We used a machine-learned model to estimate what the named method would give for every value below; these are not calculations or measurements. Some random noise has been added.

Estimated relaxed work of separation for the Rh(001)/zircon-type ZrSiO₄(101) interface after the addition of a sheet density of 5.1e14 phosphorus atoms per cm² (remark: this method failed a lab check: a work of adhesion's change between two substrates) (surrogate r2SCAN+rVV10): 1.0 J m⁻².
With surrogate r2SCAN, the relaxed work of separation for the Pb(111)/rutile-type MgF₂(110) stack with sulfur at a coverage of 0.57 ML between the layers (remark: not checked against measurements) is 0.4 J m⁻².
The surrogate r2SCAN+rVV10 prediction for the relaxed work of separation of the Ni(001)/matlockite-type BiOCl(001) interface after the addition of sulfur at 0.54 monolayer coverage (remark: this method failed a lab check: a work of adhesion's change between two substrates) is 0.5 J m⁻².
The impurity-modified work of separation obtained with surrogate r2SCAN for the Au(111)-on-rutile-type IrO₂(110) interface carrying nitrogen at 2.5 atoms per nm² (remark: not checked against measurements) is 1.0 J m⁻².
